Estimates, from a fitted model

Columns: ML-estimated formation enthalpy [eV per atom]; ML-estimated point of fusion [K]; ML-estimated Debye temperature [K]; ML-estimated volume per atom [Å^3]
Bi3(ReO5)2: -1.54, 1288, 298, 13.5
Rb2S4Zn3: -1.20, 1336, 250, 24
SrTl3Co3I2Cl9: -1.23, 708, 148, 29
Ag7Hg2AsS8: -0.15, 897, 158, 22
Ba2PrTaO6: -3.41, 2586, 345, 15.8
K2TiI6: -1.22, 736, 114, 40
Rb9CsSe5: -1.29, 979, 137, 42
SnP2: -0.13, 930, 308, 21